Approximate values: calculated results with some random noise added.

Note on a complex of a vacancy on the tin sublattice and a niobium atom occupying a tin lattice site in tetragonal rutile SnO2 (remark: the host may rearrange around Nb_Sn–v_Sn(0); Nb_Sn–v_Sn can rearrange into a lower defect; v_Sn(0) can rearrange into a lower defect; the host may rearrange around v_Sn(0); v_Sn can rearrange into a lower defect): E_b (neutral defects, positive = bound) with approximate HSE06 is about 3.37 eV.
The approximate HSE06 value of the E_b (neutral defects, positive = bound) for B on Be's site next to a vacancy of O in wurtzite BeO (P63mc) (remark: B_Be–v_O can rearrange into a lower defect) is about 1.5 eV.
Next is a complex of hydrogen at an interstitial site and a silicon-on-hafnium antisite defect in zircon-type HfSiO4, where approximate HSE06 puts the E_b (neutral defects, positive = bound) at 2.6 eV.
The value we adopt for the approximate HSE06 E_b (neutral defects, positive = bound) of a complex of hydrogen at an interstitial site and a gallium atom occupying an aluminum lattice site in α-Al2O3 is 0.1 eV.
Density functional theory with approximate HSE06 puts the E_b (neutral defects, positive = bound) for a complex of a vacancy on the oxygen sublattice and a fluorine atom occupying an oxygen lattice site in anatase TiO2 at 0.2 eV.
Question: For Al on Si's site next to C on Si's site in beta-Si3N4 (P63/m), what is the E_b (neutral defects, positive = bound) in approximate HSE06? Answer: about 0.86 eV.
[approximate HSE06] The E_b (neutral defects, positive = bound) for a complex of hydrogen at an interstitial site and an aluminum atom occupying a gallium lattice site in GaN is about -0.06 eV.
The approximate HSE06 data give the E_b (neutral defects, positive = bound) for a complex of hydrogen at an interstitial site and a boron atom occupying a magnesium lattice site in MgO as 5.5 eV.
For the E_b (neutral defects, positive = bound) of F on O's site next to Fe on Ga's site in β-Ga2O3 (C2/m), approximate HSE06 yields about 1.1 eV.
Question: For a complex of a tantalum atom occupying a zirconium lattice site and a strontium atom occupying a zirconium lattice site in m-ZrO2 (remark: the host may rearrange around Sr_Zr(0)), what is the E_b (neutral defects, positive = bound) in approximate HSE06? Answer: about 3.6 eV.
The value we adopt for the approximate HSE06 E_b (neutral defects, positive = bound) of a complex of a vacancy on the lanthanum sublattice and a germanium atom occupying a lanthanum lattice site in hexagonal La2O3 (remark: the host may rearrange around Ge_La–v_La(0); Ge_La–v_La can rearrange into a lower defect; the host may rearrange around v_La(0)) is about 3.3 eV.
What does approximate HSE06 give for the E_b (neutral defects, positive = bound) of F on O's site next to Na on Sn's site in α-SnO (P4/nmm)? 1.40 eV.
Based on approximate HSE06, the E_b (neutral defects, positive = bound) for a complex of a chlorine atom occupying an oxygen lattice site and a carbon atom occupying an oxygen lattice site in monoclinic ZrO2 (P21/c) (remark: a level of C_O–Cl_O may be missing) is estimated at about 2.26 eV.
This section concerns N on O's site next to interstitial Cu in α-quartz SiO2 (P3221), whose E_b (neutral defects, positive = bound) in approximate HSE06 is about 5.2 eV.
For a complex of a vacancy on the indium sublattice and a tin atom occupying a gallium lattice site in InGaZnO4 (P2/m, ordered alloy) (remark: Sn_Ga–v_In(0) can rearrange into a lower defect; Sn_Ga–v_In can rearrange into a lower defect; the host may rearrange around v_In(0)), the approximate HSE06 E_b (neutral defects, positive = bound) is 1.86 eV.
